# Output of a DFT surrogate (not calculations)

Cu5Zn6 (space group Immm)
functional: ML-r²SCAN
plasma frequency: 7.83 eV

MgTe₂O₅(010) on NaInSe₂(101̄4)
functional: ML-r²SCAN+rVV10 with HSE06 band edges
ΔEv (MgTe₂O₅ relative to NaInSe₂): -0.49 eV